Machine-learned estimates follow: all values approximate what the named method would give, and none is a calculation or measurement. Some random noise has been added.

The ML-estimated HSE06 pair binding energy (energy of the isolated neutral defects minus that of the neutral pair) for a complex of interstitial O and Pt occupying one Be site at nearest-neighbour separation in BeO (P63mc) is about 5.7 eV.
In the case of a single Ti interstitial paired with substitutional Ni on the In site at nearest-neighbour distance in In0.5Ga0.5As, with In and Ga in alternate (001) planes (the real alloy is mostly random), the pair binding strength (energy by which the neutral pair lies below its separate neutral constituents) from ML-estimated HSE06 is about 1.70 eV.
Property: defect-defect binding energy; system: a pair of adjacent defects in WS2 (P63/mmc) comprising P substituting for W and F at a site normally held by S (remark: all defects neutral); ML-estimated HSE06 value: 2.1 eV.
The ML-estimated HSE06 result for the binding energy (separated minus paired, all defects neutral) of Bi occupying one O site paired with an interstitial F atom at nearest-neighbour distance in HfZrO4 (Pc) is about 1.8 eV.
The ML-estimated HSE06 number for the complex binding energy (sum of the two neutral formation energies minus that of the neutral pair) of the Hf interstitial as a nearest neighbour of the P_Sn substitutional defect in litharge-type SnO is 2.14 eV.
In the case of interstitial Au directly beside Bi occupying one Te site in CdTe, the binding energy (neutral pair relative to its separate neutral parts, positive if bound) from ML-estimated HSE06 is about 1.1 eV.
The predicted pair binding energy (neutral charge states, negative if unbound) for a vacancy left by a missing Si atom next to the Zn_Si substitutional defect in hafnon, HfSiO4, using ML-estimated HSE06, is about 1.77 eV.
Using ML-estimated HSE06, we find that the pair binding energy (energy of the isolated neutral defects minus that of the neutral pair) for the 1NN complex of a single O vacancy with the F-on-O substitution in rock-salt MgO is 0.5 eV.
The ML-estimated HSE06 result for the neutral-pair binding energy of bulk 2H-WSe2 containing one Zr atom in place of a host W atom and one Pt atom in an interstitial position as nearest neighbours is 1.6 eV.
With the ML-estimated HSE06 functional, the binding energy (separated minus paired, all defects neutral) for the first-neighbour pair formed by O at a site normally held by Te and the N_Te substitutional defect in CdTe (F-43m) works out to 0.21 eV.
With ML-estimated HSE06, the defect-pair binding energy (all species neutral, positive for attraction) for an extra Hf atom between lattice sites and a single O interstitial side by side in zinc-blende AlAs is about 2.5 eV.
The defect-pair binding energy obtained with ML-estimated HSE06 for a complex of a single Fe interstitial and one Mn atom in an interstitial position at nearest-neighbour separation in HfO2 (Pca21) (remark: all defects neutral) is about 0.3 eV.
The value we adopt for the ML-estimated HSE06 defect-defect binding energy of a pair of adjacent defects in LaAlO3 comprising Li at an interstitial site and Sr substituting for La (remark: all defects neutral) is 4.8 eV.
ML-estimated HSE06 predicts the neutral-pair binding energy (positive when the pair is more stable than its separate neutral parts) for a defect pair in monolayer WSe2 with an extra H atom on the monolayer next to a single Au adatom to be about 2.9 eV.
Our ML-estimated HSE06 estimate of the neutral-pair binding energy (positive when the pair is more stable than its separate neutral parts) for Zn at an interstitial site as a nearest neighbour of a single P atom replacing As in zinc-blende GaAs is about 0.5 eV.
